crystal, space group, theory, electronic density of states at the Fermi level N(E_F) [per eV per atom]
BaAu4Bi, F-43m, ML-r2SCAN meta-GGA, 0.358
BaBe12ZnCr2In4, P63mc, ML-r2SCAN meta-GGA, 0.191